Machine-learning estimates, not calculations

crystal & symmetry & system & method & result \\
\hline
SiC & P63mc & Mn_i with charge +2, 4H & ML-predicted HSE06 & energy barrier for diffusion (excluding formation) 2.7 eV \\
wurtzite BeO & - & interstitially diffusing Mo in charge state +2 & estimated HSE06 & migration barrier 1.98 eV \\
SrTiO3 & I4/mcm & Al migration by the interstitial mechanism, tetragonal, charge +3 & surrogate r2SCAN & migration energy 0.82 eV \\
ZrO2 & P21/c & migration of interstitial As, monoclinic, charge +3 & surrogate HSE06 & migration enthalpy 3.01 eV \\
ZrSiO4 & - & interstitial S atom carrying total charge 0, zircon-type & ML-r2SCAN & migration energy 0.5 eV \\
YF3 & - & diffusing Sb interstitials carrying total charge -1, orthorhombic & surrogate r2SCAN & kinetic barrier to long-range diffusion 0.68 eV \\
C & Fd-3m & vacancy-mediated Nb diffusion, diamond-cubic, on C's site, paired with a vacancy of C, charge -2 & surrogate HSE06 & migration barrier 8.16 eV \\
α-Al2O3 & - & interstitially diffusing Pd, q = +1 & ML-estimated r2SCAN & migration barrier 1.87 eV \\